* amorphous Ta67Y27Si6 oxide: ML-r2SCAN+rVV10 (remark: a learned potential made the glass) density 6.96 g cm⁻³